Surrogate-model predictions for known or invented materials (not calculations):

compound	functional	remark	density [g/cm³]
a-Si$_{14.5}$Al$_{11.5}$La$_{11.1}$O$_{62.9}$	ML-r²SCAN+rVV10	a learned potential made the glass	3.97
amorphous indium-germanium-tellurium-selenium (26 at.% In, 27 at.% Ge, 34 at.% Te and 13 at.% Se)	ML-r²SCAN+rVV10	a learned potential made the glass	5.65
a-Hf$_{19.4}$B$_{10.6}$Zr$_{6.6}$O$_{54.5}$N$_{8.9}$	ML-r²SCAN+rVV10	a learned potential made the glass	7.16
a-P$_{25.8}$Al$_{3.9}$O$_{70.3}$	ML-r²SCAN+rVV10	a learned potential made the glass	2.50
a-Ti$_{19.7}$Si$_{9.3}$Hf$_{4.3}$O$_{66.7}$	ML-r²SCAN+rVV10	a learned potential made the glass	4.11
amorphous Ta41Sr30Y29 oxide	ML-r²SCAN+rVV10	a learned potential made the glass	6.33
amorphous Si90Ca10 oxynitride with 37% N	ML-r²SCAN+rVV10	a learned potential made the glass	2.65
amorphous gallium-barium-tellurium-selenium (32 at.% Ga, 18 at.% Ba, 31 at.% Te and 19 at.% Se)	ML-r²SCAN+rVV10	a learned potential made the glass	5.14
a-Zn$_{28.8}$Al$_{10.5}$Ga$_{6.4}$O$_{54.2}$	ML-r²SCAN+rVV10	a learned potential made the glass	4.81
tungsten-nickel-titanium-molybdenum metallic glass (46 at.% W, 21 at.% Ni, 17 at.% Ti and 16 at.% Mo)	ML-DFT-r2SCAN	a learned potential made the glass	13.38
copper-zirconium-iron-phosphorus metallic glass (42 at.% Cu, 23 at.% Zr, 16 at.% Fe and 19 at.% P)	ML-DFT-r2SCAN	a learned potential made the glass	7.21
a-Ti$_{23.2}$Hf$_{10.3}$Bi$_{4.6}$O$_{38.4}$N$_{23.6}$	ML-r²SCAN+rVV10	a learned potential made the glass	6.47
amorphous Te47Ge20Se33	ML-r²SCAN+rVV10	a learned potential made the glass	4.95
amorphous Nb₀.₅₁B₀.₂₉P₀.₁₂Ge₀.₀₈O₂.₁₇	ML-r²SCAN+rVV10	a learned potential made the glass	3.45
amorphous silicon-tellurium-selenium (22 at.% Si, 25 at.% Te and 53 at.% Se)	ML-r²SCAN+rVV10	a learned potential made the glass	4.02
a-Si$_{22.4}$Al$_{16.9}$O$_{41.9}$N$_{18.8}$	ML-r²SCAN+rVV10	a learned potential made the glass	2.85
a-La$_{17.3}$Al$_{8.1}$Ti$_{7.4}$Nb$_{4.1}$O$_{63.1}$	ML-r²SCAN+rVV10	a learned potential made the glass	5.17
amorphous B53Si39C8 oxide	ML-r²SCAN+rVV10	a learned potential made the glass	2.06
molybdenum-calcium-silicon metallic glass (71 at.% Mo, 16 at.% Ca and 13 at.% Si)	ML-DFT-r2SCAN	a learned potential made the glass	7.06
a-Sn$_{24.9}$La$_{10.2}$O$_{65}$	ML-r²SCAN+rVV10	a learned potential made the glass	6.42
amorphous phosphorus-tellurium-selenium (9 at.% P, 21 at.% Te and 70 at.% Se)	ML-r²SCAN+rVV10	a learned potential made the glass	4.49
amorphous magnesium-silicon-arsenic (9 at.% Mg, 11 at.% Si and 80 at.% As)	ML-r²SCAN+rVV10	a learned potential made the glass	4.34
a-Al$_{34.2}$P$_{3.5}$Zn$_{1.2}$O$_{61.2}$	ML-r²SCAN+rVV10	a learned potential made the glass	3.12
a-Te$_{16.3}$Li$_{10.7}$Ta$_{10}$O$_{63}$	ML-r²SCAN+rVV10	a learned potential made the glass	5.80
a-Sc$_{16.7}$La$_{13.4}$W$_{6.2}$O$_{63.7}$	ML-r²SCAN+rVV10	a learned potential made the glass	5.63
amorphous Fe75B20C5	ML-DFT-r2SCAN	a learned potential made the glass	7.27
a-Si$_{22.1}$Ga$_{13.5}$O$_{64.4}$	ML-r²SCAN+rVV10	a learned potential made the glass	3.00
amorphous Ni66B20Si14	ML-DFT-r2SCAN	a learned potential made the glass	7.65
a-Ti$_{36}$Lu$_{3.1}$O$_{29.2}$N$_{31.7}$	ML-r²SCAN+rVV10	a learned potential made the glass	4.71
a-Al$_{18}$Zr$_{12}$B$_{7.5}$O$_{62.4}$	ML-r²SCAN+rVV10	a learned potential made the glass	3.87
amorphous Hf35Y33Pd32 oxide	ML-r²SCAN+rVV10	a learned potential made the glass	7.21
amorphous Sr60Y40 oxide	ML-r²SCAN+rVV10	a learned potential made the glass	4.62